ML-hybrid DFT (HSE06) gives N vacancy in ZnCN2 (I-42d) (remark: further charges may be stable) a trap level Et − Ev (+1/0) of 3.25 eV.